Machine-learning estimates, not calculations

compound, method, remark, ideal work of separation [J/m^2]
Li (110) grown on Nb₂C (100), ML-predicted r2SCAN+rVV10, -, 2.2
Pm-3m TiRu(100) on Pnnm RuAs2(001), ML-predicted r2SCAN+rVV10, this method failed a lab check: work of separation, 3.75
LaZn₅ (0001) grown on NbTe₂ (201̄), ML-predicted r2SCAN+rVV10, -, 1.16
HfW₂ (100) grown on Ti₅Al₂C₃ (0001), ML-predicted r2SCAN+rVV10, -, 4.32
Fd-3m SrPd2(100) on I41/amd ScVO4(101), ML-predicted r2SCAN+rVV10, this method failed a lab check: work of separation, 1.77
HfMo₂ (100) grown on Cu₃TaS₄ (110), ML-predicted r2SCAN+rVV10, this method failed a lab check: work of separation, 2.55
Fm-3m K2O(110) on Pnma PrScO3(100), ML-predicted r2SCAN+rVV10, -, 1.01
Fm-3m MgSe(100) on R-3 BiI3(0001), ML-predicted r2SCAN+rVV10, -, 0.24
ScRh₃ (100) grown on ScB₂ (112̄0), ML-predicted r2SCAN+rVV10, -, 4.88
P21/c Pd7Se2(10-1) on I4/mmm Ba2HfS4(001), ML-predicted r2SCAN+rVV10, this method failed a lab check: work of separation, 1.1
Fd-3m LiZn(100) on R-3m B(01-12), ML-predicted r2SCAN+rVV10, this method failed a lab check: work of separation, 2.81
MgPd (110) grown on RhTe (101̄0), ML-predicted r2SCAN+rVV10, -, 1.45
P-6m2 MoP(0001) on Fd-3m LaRu2(100), ML-predicted r2SCAN+rVV10, -, 4.06
Mo (110)/LiTaO₃ (101̄0), ML-predicted r2SCAN+rVV10, this method failed a lab check: a work of adhesion's change between two substrates, 1.74
LaNi₂ (111) grown on ScPdSb (110), ML-predicted r2SCAN+rVV10, this method failed a lab check: work of separation, 2.19
Sr₂Nb₅O₉ (001) grown on Ca₂SiO₄ (100), ML-predicted r2SCAN+rVV10, this method failed a lab check: work of separation, 1.08
SrF₂ (111) grown on Ag₂BaSnS₄ (010), ML-predicted r2SCAN+rVV10, -, 0.31
HfMo₂ (110) grown on Ti₂O (011̄1), ML-predicted r2SCAN+rVV10, -, 3.5
HoTe (100) grown on Cu₃Sn (021), ML-predicted r2SCAN+rVV10, -, 1.43
Zr₂Si (001) grown on NiGe (001), ML-predicted r2SCAN+rVV10, -, 3.56
Pd₂Si (0001) grown on NbTe₂ (201̄), ML-predicted r2SCAN+rVV10, -, 1.37
MoSe₂ (0001) grown on CuGaSe₂ (101), ML-predicted r2SCAN+rVV10, -, 0.24
Re(0001) on LaB6(111) (calcium hexaboride structure), ML-predicted r2SCAN+rVV10, "this method has passed no lab check, and failed one on pairs that react", 3.1
Cu₃Al (100) grown on PdCu₃ (110), ML-predicted r2SCAN+rVV10, -, 3.22
Cmcm Fe3Al2Si4(001) on P4/mmm NbIr(100), ML-predicted r2SCAN+rVV10, -, 5.14
P-3m1 NiTe2(0001) on P-3m1 CaCd2P2(0001), ML-predicted r2SCAN+rVV10, this method failed a lab check: work of separation, 0.57
TiN (001)/W₂B (101), ML-predicted r2SCAN+rVV10, "this method has passed no lab check, and failed one on pairs that react", 2.73
Rb₂TeCl₆ (111) grown on CaAgAs (101̄0), ML-predicted r2SCAN+rVV10, -, 0.97
Pnma Cr3C2(001) on I-42d CuAlTe2(001), ML-predicted r2SCAN+rVV10, this method failed a lab check: work of separation, 2.05
Sb₂Te (0001) grown on HgIn (011̄2), ML-predicted r2SCAN+rVV10, -, 0.52
Nb (111) grown on YGe (001), ML-predicted r2SCAN+rVV10, -, 2.88
α-W (110) grown on CuCrO₂ (11̄02), ML-predicted r2SCAN+rVV10, this method failed a lab check: work of separation, 2.3